Rough figures, taken from calculations and perturbed at random

With approximate DFT-HSE06, we obtain for Mg on Al's site next to Mg on Al's site in θ-Al2O3 [C2/m] a transition level above valence band (-1/-2) of 0.47 eV.
With approximate DFT-HSE06, we obtain for the sulfur-gallium pair (S_O–Ga_Si) in α-quartz SiO2 [P3221] a transition level below conduction band (+1/0) of 5.94 eV.
Calculations on the titanium-sulfur pair (Ti_Hf–S_O) in baddeleyite-type HfO2 with approximate DFT-HSE06 yield a binding energy (positive if they attract) (S_O(0) + Ti_Hf(0) → S_O–Ti_Hf(0)) of 0.75 eV.
Calculations on gold hopping between interstitial positions in 4H-SiC (charge state +1) with approximate DFT-r2SCAN yield a migration barrier (within the (0 0 1) plane) of 0.88 eV.
With approximate DFT-HSE06, we obtain for the vacancy-tin pair (V_Ga–Sn_Ga) in α-GaN a binding energy (positive if they attract) (Sn_Ga(+1) + v_Ga(-3) → Sn_Ga–v_Ga(-2)) of 1.64 eV.
With approximate DFT-HSE06, we obtain for the hydrogen-vacancy pair (H_i–V_O) in monoclinic ZrO2 (remark: the atom fills the vacancy) a binding energy (positive if they attract) (between neutral defects) of 3.29 eV.